A fitted model's guesses for known or invented materials (not calculations).

At the ML-HSE06 + spin-orbit coupling level, CdS0.1875Se0.8125/Hg0.5625Zn0.4375S0.375Te0.625 on Zn0.5625Mg0.4375Te(001) (remark: this method failed a lab check) shows a band offset VBM(CdS<sub>0.1875</sub>Se<sub>0.8125</sub>) − VBM(Hg<sub>0.5625</sub>Zn<sub>0.4375</sub>S<sub>0.375</sub>Te<sub>0.625</sub>) of -0.70 eV.

At the ML-r2SCAN+rVV10 level, YP2Pt3S11 (space group P-1) (at 300 K) shows a κ<sub>L</sub> (isotopically pure) of 1.62 W/(m·K).

At the ML-r2SCAN with HSE06's shift level, a-Si<sub>0.49</sub>La<sub>0.28</sub>Al<sub>0.23</sub>O<sub>1.74</sub> (remark: a learned potential made the glass; this method failed a lab check) shows a predicted Tauc bandgap E<sub>g</sub> of 6.51 eV.

At the ML-r²SCAN level, orthorhombic Ta<sub>11</sub>V<sub>3</sub>Sn<sub>3</sub>B<sub>2</sub>O<sub>3</sub> (space group Cmcm) shows a formation enthalpy of -0.80 eV/atom.

According to ML-HSE, Ca2Ge2O6(O2) (space group R3) has a predicted E<sub>g</sub> of 4.67 eV.

According to ML-r2SCAN with HSE06 band edges, F on the S site (F<sub>S</sub>) in orthorhombic calcium thiogallate (CaGa<sub>2</sub>S<sub>4</sub>) (space group Cccm) (in the growth that favours it most) (remark: further charges may be stable) has a defect formation energy at mid-gap of 1.38 eV.

According to ML-r2SCAN+rVV10, orthorhombic CNCl<sub>2</sub>F<sub>3</sub> (space group Cmce) has an effective mass of holes of 7.7 m_e.

At the ML-HSE level, Ca on the Hg site (Ca<sub>Hg</sub>) in cubic ordered Mg<sub>0.75</sub>Hg<sub>0.25</sub>Te (space group P-43m) (remark: further charges may be stable) shows a (1+/0) donor level above the valence band of 0.01 eV.